Output of a DFT surrogate for real and hypothetical materials (not first-principles results):

Calculations on monoclinic ordered Cd0.5Zn0.5O2C2N2 (No. 5) with ML-DFT-r2SCAN yield a mean electron effective mass of 3.0 electron masses.

With ML-r2SCAN+rVV10, we obtain for monoclinic C12H10Cl2Cu2N2 (No. 14) a formation energy of -0.09 eV per atom.

With ML-DFT-HSE06, we obtain for monoclinic Cs7MnGaSb4 (No. 8) a predicted band gap of 1.28 eV.

With ML-DFT-r2SCAN, we obtain for a-SiO2/a-HfO2 (oxide layer: 50% Li + 50% Y) (remark: a learned potential made the glass; this method failed a lab check; the HfO2 is largely crystalline) a threshold shift of -0.668 V.

Calculations on monoclinic BaGa2O4 (No. 8) with ML-DFT-r2SCAN (remark: without LO-TO splitting) yield a highest zone-center phonon frequency of 790 cm⁻¹.

Calculations on a (110)-oriented tetragonal AuAs2P surface (No. 122) with ML-r2SCAN+rVV10 yield a work function of 4.93 eV.

Calculations on the (10-11) surface of CaAl2C2O8 (P-3) (from the bulk band edges) with ML-DFT-HSE06 yield an ionization potential of 8.72 eV.

Calculations on a (1-10)-oriented triclinic Ag8Zn3CoSc4F28 surface (No. 2) with ML-DFT-r2SCAN yield a surface energy of 0.48 J/m².